Estimates, from a fitted model

For each compound: ML-estimated polycrystalline Poisson's ratio; ML-estimated thermal conductivity κ [W/(m K)]; ML-estimated bulk modulus [gigapascals]; ML-estimated highest phonon frequency [cm⁻¹]
NiGaRh | 0.35, 15.2, 189, 270
VB1.9Si0.1 [P6/mmm] | 0.18, 59, 247, 940
Ru0.9Os0.1 | 0.24, 88, 333, 260
Li2Zn2SiO5 | 0.30, 5.8, 98, 930
Bi0.63Sb1.37Te3 | 0.27, 1.19, 38.5, 160
S4H13AlP2 | 0.27, 2.54, 8.4, 2800
Ga6Rh [R-3m, #166] | 0.29, 20.1, 91, 270
SiC1.017B0.0175P0.0015 | 0.17, 171, 211, 900
Sr6.65Ca0.35Bi3O2 | 0.23, 0.86, 45.3, 280
Gd3TaO7 | 0.27, 1.22, 142, 840
In3Fe5 | 0.31, 9.4, 87, 250
BaPtO3 | 0.34, 4.04, 90, 620
Zr3Si0.47Ge0.53C2 [P63/mmc] | 0.21, 22.4, 165, 620
CdSi4H4N10 | 0.27, 5.4, 65, 2600
Sr2LiCoC2 | 0.28, 3.05, 55, 1100
Eu2Os2O7 [Fd-3m, #227] | 0.30, 4.50, 197, 680